Formula	Space group	System	Functional	Remark	Result
SrCaZnIn	F-43m	-	ML-r²SCAN	-	characteristic Debye temperature Θ 227 K
boron monosulfide (BS)	R$\bar{3}$m	C replacing S (CS)	ML-r²SCAN+rVV10 with HSE06 band edges	further charges may be stable	(-/0) acceptor level below the conduction band 1.87 eV
Sc2AuPd3	P63/mmc	-	ML-r²SCAN	-	rms Fermi velocity ⟨v_F²⟩^(1/2) 4.22 ×10⁵ m/s
Fm-3m Au(110) on Pm-3m NdHg(110)	-	-	ML-r²SCAN+rVV10	-	ΔΦ (Au relative to NdHg) 1.63 eV
AlSiO3	P-31m	-	ML-r²SCAN	-	energy separation to the next conduction band 0.62 eV
SrMgInSn$_2$	I$\bar{4}$m2	-	ML-r²SCAN	-	lowest plasmon energy ħω_pl 11.6 eV
Y$_9$Al$_8$Ga$_4$Si$_4$B$_2$	P$\bar{6}$2m	-	ML-r²SCAN	-	unscreened Drude plasma energy 2.65 eV
MnC12N4H8S2Cl2	P-1	-	ML-HSE	-	optical reflectivity at photon energies below E$_g$ 0.081
Sr$_7$Ir$_2$Sn$_2$	Imm2	-	ML-r²SCAN	-	rms Fermi velocity ⟨v_F²⟩^(1/2) 2.68 ×10⁵ m/s
Sr7Zn3Ga9Ge12Pd12	C2/m	-	ML-r²SCAN	-	solar energy absorption of an opaque layer 40.5 %
rubidium silicate (Rb$_2$SiO$_3$)	P2$_1$/c	-	ML-r²SCAN with spin–orbit coupling	-	k-linear conduction-band spin-splitting coefficient 0.0000 eV Å
Ca$_2$WZrO$_6$	P2$_1$/c	300 K	ML-r²SCAN+U	-	lattice thermal conductivity along [001] 5.2 W/(m·K)
Sr$_2$O$_2$Te	I4/mmm	-	ML-r²SCAN	-	highest longitudinal-optic (LO) polar mode frequency 517 cm⁻¹
MnSn$_4$O$_9$	P1	-	ML-r²SCAN+U shifted to the HSE06 gap	-	maximum theoretical PV efficiency for a 0.5-micrometer-thick absorber (direct absorption only) 12.2 %
Cr$_3$ZnN	Pm$\bar{3}$m	-	ML-r²SCAN	-	mean atomic volume 11.8 A^3/atom
MgP	P$\bar{6}$m2	neutral P vacancy (VP), phosphorus-rich environment	ML-r²SCAN	-	change in net magnetisation 0.82 μ_B